Estimates for ideal, clean interfaces

At the surrogate r2SCAN+rVV10 level, tetragonal Ba4Sb2O(001) grown on cubic RbCl(100) shows an interface separation energy of 0.25 J m-2.
According to surrogate r2SCAN+rVV10, trigonal Ag2F(10-10) grown on L12 ThRh3(100) has an interface separation energy of 2.54 J m-2.
According to surrogate r2SCAN+rVV10, Pm-3m YPt3(110) on F-43m CuI(110) (remark: this method failed a lab check: work of separation) has an interface separation energy of 1.66 J m-2.
At the surrogate r2SCAN+rVV10 level, fcc Cu(111) grown on cubic ScAs(100) shows an interface separation energy of 1.9 J m-2.
At the surrogate r2SCAN+rVV10 level, the Ga(010)/BaO(001) interface (remark: this method failed a lab check: a work of adhesion's change between two substrates) shows a work of interfacial separation per unit area of 0.97 J m-2.
According to surrogate r2SCAN+rVV10, L12 ThRh3(110) grown on MAX-phase V2GaC(10-10) has an interface separation energy of 3.12 J m-2.
At the surrogate r2SCAN+rVV10 level, Fm-3m Co2FeSi(111) on P-31m PbSb2O6(11-20) (remark: this method failed a lab check: work of separation) shows an interface separation energy of 2.77 J m-2.
According to surrogate r2SCAN+rVV10, the Cd(0001)/YB6(111) interface (remark: this method has passed no lab check, and failed one on pairs that react) has a work of interfacial separation per unit area of 0.9 J m-2.
According to surrogate r2SCAN+rVV10, cubic C(111) grown on rhombohedral NiTiO3(0001) has an interface separation energy of 1.27 J m-2.
According to surrogate r2SCAN+rVV10, Pm-3m Pd3Sn(100) on Pnma Ni3B(001) has an interface separation energy of 4.07 J m-2.
According to surrogate r2SCAN+rVV10, hexagonal Ta2AlC(0001) grown on orthorhombic PbO(100) (remark: this method failed a lab check: work of separation) has an interface separation energy of 1.28 J m-2.
At the surrogate r2SCAN+rVV10 level, Pnma LaBO3(011) on Fd-3m Mg2GeO4(111) shows an interface separation energy of 2.25 J m-2.
According to surrogate r2SCAN+rVV10, tetragonal AlGaAs2(100) [zincblende (110)] grown on perovskite YScO3(100) has an interface separation energy of 1.91 J m-2.
According to surrogate r2SCAN+rVV10, CsCl-type TmTl(111) grown on trigonal CaMg2Bi2(10-11) (remark: this method failed a lab check: work of separation) has an interface separation energy of 1.14 J m-2.
According to surrogate r2SCAN+rVV10, Pm-3n Nb3Ge(110) on I4/mmm Ba2HfS4(001) (remark: this method failed a lab check: work of separation) has an interface separation energy of 1.43 J m-2.
At the surrogate r2SCAN+rVV10 level, hexagonal YCu5(0001) grown on cubic CoGa(110) shows an interface separation energy of 3.3 J m-2.
At the surrogate r2SCAN+rVV10 level, marcasite-type CuSe2(001) grown on rhombohedral Bi(0001) shows an interface separation energy of 0.48 J m-2.
According to surrogate r2SCAN+rVV10, cubic LaPt2(100) grown on cubic PbS(100) (remark: this method failed a lab check: work of separation) has an interface separation energy of 1.45 J m-2.
At the surrogate r2SCAN+rVV10 level, P-3m1 Ta2C(0001) on Pm-3m YMg(100) shows an interface separation energy of 2.91 J m-2.
At the surrogate r2SCAN+rVV10 level, CrB-type TaB(111) grown on WC-type MoP(0001) shows an interface separation energy of 5.73 J m-2.
According to surrogate r2SCAN+rVV10, R-3m CaCN2(01-12) on R-3c LaAlO3(10-14) has an interface separation energy of 1.07 J m-2.
According to surrogate r2SCAN+rVV10, Ibam Ba2ZnSb2(010) on Pbca HfO2(010) has an interface separation energy of 1.11 J m-2.
At the surrogate r2SCAN+rVV10 level, I4/mmm ZrH2(101) on R-3m MgAl2Se4(0001) (remark: this method failed a lab check: work of separation) shows an interface separation energy of 0.3 J m-2.
According to surrogate r2SCAN+rVV10, orthorhombic VB(010) grown on chalcopyrite CuInTe2(110) (remark: this method failed a lab check: work of separation) has an interface separation energy of 2.44 J m-2.
According to surrogate r2SCAN+rVV10, orthorhombic W2C(111) grown on rhombohedral LiPb(10-11) has an interface separation energy of 2.41 J m-2.
According to surrogate r2SCAN+rVV10, L12 NbIr3(111) grown on orthorhombic Co2Si(001) has an interface separation energy of 4.73 J m-2.
At the surrogate r2SCAN+rVV10 level, I41/amd Sn(100) on R-3c AlF3(10-11) (remark: this method failed a lab check: work of separation) shows an interface separation energy of 0.25 J m-2.
According to surrogate r2SCAN+rVV10, cubic LaN(100) grown on tetragonal HfO2(100) has an interface separation energy of 1.13 J m-2.
According to surrogate r2SCAN+rVV10, the Al3Sc(111)/Ta-terminated tungsten carbide-structured TaN(10−11) interface (remark: this method has passed no lab check, and failed one on pairs that react) has a work of interfacial separation per unit area of 3.31 J m-2.
At the surrogate r2SCAN+rVV10 level, the Ba(110)/Ti-terminated Ti2GaC(0001) interface (remark: this method has passed no lab check, and failed one on pairs that react) shows a work of interfacial separation per unit area of 1.78 J m-2.
According to surrogate r2SCAN+rVV10, cubic RbF(100) grown on cubic Na2Se(111) has an interface separation energy of 0.42 J m-2.
At the surrogate r2SCAN+rVV10 level, hexagonal Be(0001) grown on tetragonal MoSi2(001) shows an interface separation energy of 2.39 J m-2.